# Estimates from a network trained on simulations for materials that may not exist

Calculations on the (001) Ga₃RhTe₃ surface (space group P2₁) (from the bulk band edges) with ML-DFT-HSE06 yield an ionization energy of 5.12 eV.

With ML-DFT-HSE06, we obtain for the (010) In₃V₂Al₆NbS₂₁ surface (space group P-1) (from the bulk band edges) an ionization energy of 6.88 eV.

With ML-DFT-r2SCAN, we obtain for the (10-10) Ta₂Zn₄O₉ surface (space group P-3c1) (from the bulk band edges) an ionization energy of 6.56 eV.

Calculations on the (001) ReCeBa₂O₆ surface (space group C2/m) (from the bulk band edges) with ML-DFT-HSE06 yield an ionization energy of 2.19 eV.

Calculations on the (11-20) Ga₂Mg₂PN₅ surface (space group P-3m1) (from the bulk band edges) with ML-DFT-r2SCAN yield an ionization energy of 4.61 eV.

With ML-DFT-r2SCAN, we obtain for the (101) facet of Cu₃PSe₄ (copper selenophosphate) (space group I-42m) (from the bulk band edges) an ionization energy of 4.74 eV.

With ML-r²SCAN+U, we obtain for the (10-1) Sr₂Mn₃H₂P₄O₁₆ surface (space group P2₁/c) (from the bulk band edges) an ionization energy of 5.95 eV.

Calculations on the (110) TaTl₃S₄ surface (space group I-43m) (from the bulk band edges) with ML-r²SCAN+rVV10 yield an ionization energy of 5.60 eV.

Calculations on the (100) MnPO₃F·2H₂O surface (space group P-1) (from the bulk band edges) with ML-r²SCAN+U yield an ionization energy of 6.13 eV.

Calculations on the (001) Y₃PrTe₆ surface (space group P2₁/m) (from the bulk band edges) with ML-DFT-HSE06 (remark: 4f levels left out) yield an ionization energy of 4.83 eV.

With ML-DFT-r2SCAN, we obtain for the (100) facet of SnSe₂ (tin(IV) selenide) (space group Fd-3m) (from the bulk band edges) an ionization energy of 6.08 eV.

With ML-DFT-r2SCAN, we obtain for the (11-1) surface of Li4NiRhO6 (space group C2) (from the bulk band edges) an ionization energy of 5.13 eV.

Calculations on the (11-1) facet of CaH₂ (calcium hydride) (space group C2/c) (from the bulk band edges) with ML-DFT-HSE06 yield an ionization energy of 5.30 eV.

With ML-DFT-HSE06, we obtain for the (11-1) ZnONaF surface (space group P2₁/c) (from the bulk band edges) an ionization energy of 6.02 eV.

With ML-DFT-HSE06, we obtain for the (110) BiCa₄SbO surface (space group I4mm) (from the bulk band edges) an ionization energy of 2.73 eV.

With ML-DFT-HSE06, we obtain for the (110) surface of SmNbO4 (space group C2/c) (from the bulk band edges) (remark: 4f levels left out) an ionization energy of 6.17 eV.

With ML-r²SCAN+rVV10, we obtain for the (101) Sc₂SeS₂ surface (space group C2/m) (from the bulk band edges) an ionization energy of 5.78 eV.

Calculations on the (010) W₂CuLaO₈ surface (space group P-1) (from the bulk band edges) with ML-DFT-r2SCAN yield an ionization energy of 5.38 eV.

With ML-DFT-HSE06, we obtain for the (0001) FeKCs₂I₄Br₂ surface (space group R-3) (from the bulk band edges) an ionization energy of 6.13 eV.

Calculations on the (112) facet of Mg₂TiO₄ (magnesium orthotitanate) (space group I4/mmm) (from the bulk band edges) with ML-DFT-HSE06 yield an ionization energy of 7.17 eV.

With ML-DFT-r2SCAN, we obtain for the (110) Sc₆Ba₅O₁₄ surface (space group Cmc2₁) (from the bulk band edges) an ionization energy of 4.85 eV.

With ML-r²SCAN+rVV10, we obtain for the (0001) Y₂Mg₂S₅ surface (space group P-3m1) (from the bulk band edges) an ionization energy of 6.89 eV.

With ML-DFT-r2SCAN, we obtain for the (100) GaAlO₃ surface (space group Pnma) (from the bulk band edges) an ionization energy of 7.80 eV.

With ML-DFT-HSE06, we obtain for the (0001) surface of CaPdF6 (space group R-3) (from the bulk band edges) an ionization energy of 11.28 eV.